Estimates, from a fitted model

For each compound: ML-estimated bandgap [electron volts]; ML-estimated high-frequency dielectric constant; ML-estimated Debye temperature [kelvin]; ML-estimated thermal conductivity [W m⁻¹ K⁻¹]; ML-estimated volume per atom [Å³]
Ti3Dy2Na2O10, 3.4, 4.57, 530, 1.8, 11.84
CsDyHgSe3, 2.5, 5.8, 150, 0.58, 30.7
Ho4S4Te3, 1.5, 7.9, 210, 2.1, 27.0
LiMo2PS5Se2, 1.6, 7.5, 260, 2.8, 20.8
Sr2YAlTe5, 1.6, 6.8, 190, 0.74, 33.0
Sr2SiSO6, 6.4, 2.93, 430, 1.7, 13.65
Hf2NaPSe10, 1.6, 6.6, 170, 0.8, 25.7
Os0.9I0.1Se2, 1.0, 14.7, 250, 3.7, 19.72
Cd0.3Be0.7Se, 3.5, 5.8, 310, 3.9, 19.81
DyMoBrO4 [C2/m], 2.8, 3.93, 270, 2.7, 17.55
SmIO [P4/nmm], 4.3, 4.63, 200, 2.8, 24.7
NaScS2O6, 5.7, 2.79, 390, 2.5, 13.82
CrTlP2Se6, 1.0, 8.4, 170, 1.1, 24.9
As0.77P0.23, 0.33, 13.9, 240, 4.6, 21.7
AsLiS4SbTl, 2.0, 7.4, 180, 0.63, 24.1
Ag1.6376K0.1424Se, 0.58, 9.6, 150, 0.22, 22.2
KSe, 1.7, 3.43, 190, 1.1, 35.3
Zr2La2Te7, 0.18, 13.4, 190, 0.71, 30.7
Cd3RbGe5S3N7, 2.5, 4.88, 340, 3.5, 16.73
Cu0.45Ag0.5In0.95Ga0.05Te2, 0.9, 9.3, 180, 1.6, 31.1
KAs2Cl3O13, 5.5, 2.67, 270, 1.7, 15.28
GaSb0.11As0.89, 1.1, 11.6, 330, 13, 23.3
Ba0.2Sr1.8ZnWO6, 3.7, 4.24, 360, 2.4, 12.68
V3Fe2NdO12, 1.8, 4.66, 440, 3.1, 13.16
Eu6Ca3Li4O14, 3.4, 4.05, 410, 3.9, 13.00
Eu0.9Sr0.1Lu2O4, 3.1, 4.13, 360, 2.4, 14.23
WGd3Br3O6, 3.4, 4.61, 270, 1.3, 16.51
AuKBr3, 1.5, 8.5, 120, 0.56, 32.6
Sn2SeO, 0.9, 12.2, 210, 1.7, 22.5
Li3PSe0.2O3.8, 6.6, 2.52, 600, 2.7, 10.32
As2Se2S [R-3m], 1.3, 17.7, 230, 1.3, 23.2
V0.4Pt1.6SeO3, 1.3, 8.3, 290, 4.4, 13.44